Surrogate-model predictions

According to ML-estimated r2SCAN+rVV10, the CaFe2O4-type SrIn2O4(001)/ε-GaSe(0001) interface has an ideal work of separation (W_sep) of 0.43 J/m^2.

At the ML-estimated r2SCAN+rVV10 level, the orthorhombic NiGe(001)/CsCl-type HoHg(100) interface shows an ideal work of separation (W_sep) of 3.18 J/m^2.